Estimates for ideal, clean interfaces

formula; functional; remark; work per unit area to separate the interface into two free surfaces [J m-2]
NiB (111) (Cmcm)/Al (111) (Fm3̄m); ML-r2SCAN+rVV10; -; 2.6
BaAg₅ (0001) (P6/mmm)/ScB₁₂ (111) (Fm3̄m); ML-r2SCAN+rVV10; -; 2.6
Ta₂C (101̄0) (P3̄m1)/CoB (110) (Pnma); ML-r2SCAN+rVV10; -; 5.7
Pm-3m Cu3Au(110) on Ibam Ba2ZnBi2(010); ML-r2SCAN+rVV10; this method failed a lab check: work of separation; 1.4